Crystal	Symmetry	Functional	Shear modulus μ [GPa]
intermetallic Zr2ReIn	Fm-3m	ML-r2SCAN meta-GGA	45.4
Rb3Cd2TaO6 (rubidium cadmium tantalum oxide)	C2/m	ML-r2SCAN meta-GGA	40.9
La4Ti3O12 (lanthanum titanium oxide)	P-3	ML-r2SCAN meta-GGA	74
BaAg3Te3 (barium silver telluride)	P63/m	ML-r2SCAN meta-GGA	7.6
ZrMoGe (zirconium molybdenum germanide)	Pnnm	ML-r2SCAN meta-GGA	93
Tm2Si9B36C	Cm	ML-r2SCAN meta-GGA	149
intermetallic Zr31Rh5V4	P4/nmm	ML-r2SCAN meta-GGA	39.1
C8H10N4NiO6S2	P-1	ML-r2SCAN+rVV10	11.7